Within ML-r²SCAN, Al3GaTe6 (space group Cmc21) is found to have a tensile modulus of 40.4 GPa. Within ML-r²SCAN, LiZrNbO5 (space group P21/c) is found to have a first-moment Debye temperature of 722 K. HoCu4Sn (space group F-43m, No. 216) was studied in ML-r²SCAN, where its reflectance at the local minimum of the reflection spectrum equals 56.7 %. Within ML-r²SCAN+rVV10, SiTe2Se6 (space group P1, No. 1) (at a temperature of 300 K) is found to have a 90% thermal conductivity accumulation frequency of 71.3 cm^-1. Within ML-r²SCAN, Bi25VO40 (space group P4_2/m, No. 84) is found to have a phonon cutoff frequency of 755 cm^-1. Nd21CuIr7RuO10 (space group R-3c, No. 167) was studied in ML-r²SCAN, where its Pugh ratio (K/G) equals 2.37. K4SiO4 (space group P2_1/c, No. 14) was studied in ML-r²SCAN shifted to the HSE06 gap, where its direct absorption onset at α = 10 μm⁻¹ equals 6.44 eV. KLiSnPbF10 (space group C2221) was studied in ML-r²SCAN shifted to the HSE06 gap, where its long-wavelength index of refraction equals 1.477. Within ML-r²SCAN, Cu2ThSeS2 (space group C2/m, No. 12) is found to have a mass per unit volume of 6.34 g/cm³. RbHSi2O5 (space group Pnma) was studied in ML-r²SCAN, where its T_D equals 354 K. TiAlAs2 (space group P63/mmc) was studied in ML-r²SCAN+rVV10, where its L* value equals 72.2. Within ML-r²SCAN+U, Li2NiMn2GaS8 (space group Ibca, No. 73) is found to have a FM stabilisation energy against the most favourable competing order of 3 meV per magnetic atom. Within ML-r²SCAN, Rh2HfGe (space group Cmcm, No. 63) is found to have a bare conduction-electron plasma energy E_p of 3.79 eV. Within ML-r²SCAN shifted to the HSE06 gap, CdNbGeBr5 (space group C2/c, No. 15) is found to have an Abbe coefficient of 7.9. Sr2CaZn3 (space group Cmmm) was studied in ML-r²SCAN, where its optical absorption per unit volume of a small spherical particle in water between 700 and 1350 nm equals 7.19 μm²/μm³. Within ML-r²SCAN+rVV10 and r²SCAN, CrTeS2 (space group R3) is found to have a maximum k_t² of 2.49 %. ScCo3SiB4 (space group P2/m) was studied in ML-r²SCAN, where its single-crystal elastic constant C66 equals 157.2 GPa. Within ML-r²SCAN+rVV10, La2Se2S (space group Immm, No. 71) (at a temperature of 300 K) is found to have a thermal diffusivity due to phonons of 3.79 mm²/s. Fe2GdO2(BO3) (space group Pbam, No. 55) was studied in ML-r²SCAN+U, where its longitudinal wave velocity equals 6.11 km s⁻¹. Hf4Zr6Tc5Mo5 (space group Fm-3m, No. 225) was studied in ML-r²SCAN, where its avg. Im ε_inter for λ from 800 to 2500 nm equals 51.1. Rh3Ca4V2 (space group C2/m, No. 12) was studied in ML-r²SCAN, where its imaginary part of the interband dielectric function at 5 eV equals 4.96. Within ML-r²SCAN, ZnPo (space group P6_3mc, No. 186) is found to have a highest LO frequency of the IR-active modes of 176 cm^-1. La8P3GaSe4 (space group R-3m, No. 166) was studied in ML-r²SCAN+rVV10, where its resistivity–mean free path product along the worst axis equals 34.6 ×10⁻¹⁶ Ω m². YRh3NiB (space group Cmcm, No. 63) was studied in ML-r²SCAN, where its imaginary part of the interband dielectric function at 3 eV equals 13.8.